| Formula | Functional | Remark | Young's modulus [GPa] |
|---|---|---|---|
| amorphous Fe80Hf20 oxynitride with 50% N | ML-r2SCAN+rVV10 | a learned potential made the glass | 125 |
| amorphous Ge12B6Te69S13 | ML-r2SCAN+rVV10 | a learned potential made the glass | 19.3 |
| amorphous Te0.57Zr0.43O2 | ML-r2SCAN+rVV10 | a learned potential made the glass | 61 |
| amorphous Ta0.49Zn0.28Al0.23O1.85 | ML-r2SCAN+rVV10 | a learned potential made the glass | 101 |
| W0.66Ba0.18Zr0.16 glass | ML-DFT (r2SCAN) | a learned potential made the glass; the modulus is about 15% above a fully relaxed glass's | 64 |
| amorphous As45Ga30Zn25 oxide | ML-r2SCAN+rVV10 | a learned potential made the glass | 71 |
| amorphous Hf0.42Ti0.3Pb0.17Ta0.11O1.89 | ML-r2SCAN+rVV10 | a learned potential made the glass | 101 |
| amorphous Ge0.36Sn0.33In0.25Zr0.06O1.88 | ML-r2SCAN+rVV10 | a learned potential made the glass | 102 |
| amorphous Zr0.76Si0.24O2 | ML-r2SCAN+rVV10 | a learned potential made the glass | 119 |
| amorphous Ge0.33Te0.3Se0.37 | ML-r2SCAN+rVV10 | a learned potential made the glass | 19.2 |
| amorphous Ca94Pb6 oxide | ML-r2SCAN+rVV10 | a learned potential made the glass | 67 |
| Zr0.77Ta0.23 glass | ML-DFT (r2SCAN) | a learned potential made the glass; the modulus is about 15% above a fully relaxed glass's | 70 |
| amorphous Ba71W20K9 oxide | ML-r2SCAN+rVV10 | a learned potential made the glass | 36.6 |
| amorphous Ni0.28Au0.2B0.28P0.24 | ML-DFT (r2SCAN) | a learned potential made the glass; the modulus is about 15% above a fully relaxed glass's | 94 |
| amorphous Ge0.54Si0.19S0.27 | ML-r2SCAN+rVV10 | a learned potential made the glass | 68 |
| amorphous In0.8Si0.11W0.06Mg0.03O1.63 | ML-r2SCAN+rVV10 | a learned potential made the glass | 99 |
| amorphous silicon zirconium oxynitride (Zr/(Si+Zr) = 0.32, N/(N+O) = 0.49) | ML-r2SCAN+rVV10 | a learned potential made the glass | 143 |
| amorphous C56H35Si6Pt3 at 2.733 g/cm³ | ML-r2SCAN+rVV10 | a learned potential made the glass | 369 |
| amorphous GaInOx (Ga:In = 67:33) | ML-r2SCAN+rVV10 | a learned potential made the glass | 115 |
| amorphous Bi0.56Sb0.3S0.14 | ML-r2SCAN+rVV10 | a learned potential made the glass | 29.3 |
| amorphous silicon calcium hafnium oxynitride (Ca/(Si+Ca+Hf) = 0.21, Hf/(Si+Ca+Hf) = 0.11, N/(N+O) = 0.44) | ML-r2SCAN+rVV10 | a learned potential made the glass | 123 |
| amorphous silicon yttrium oxynitride (Y/(Si+Y) = 0.22, N/(N+O) = 0.58) | ML-r2SCAN+rVV10 | a learned potential made the glass | 153 |
| amorphous Ti69Zr27La4 oxide | ML-r2SCAN+rVV10 | a learned potential made the glass | 126 |
| amorphous Si0.63Zn0.28La0.09O1.68 | ML-r2SCAN+rVV10 | a learned potential made the glass | 68 |